Rough figures, taken from calculations and perturbed at random

approximate HSE06 hybrid DFT predicts that the C–N complex (C_Al–N_O) in sapphire (Al2O3) (remark: C_Al–N_O(-4) has rearranged away from the named sites; C_Al–N_O(-4) may not be converged; the host may rearrange around C_Al–N_O(-4)) has an E_CBM - E(4-/3-) of 1.37 eV.
approximate r2SCAN meta-GGA gives diffusion of the Re_Ti-V_Ti complex in CTi (Fm-3m, #225) (rock-salt) (remark: The search reached its limit of time before it had tried every likely hop, so a lower path is likelier than usual; The C atoms round a vacancy of Ti can bond to each other in many ways, of which a search meets only some) an E_mig for 3D diffusion of 4.27 eV.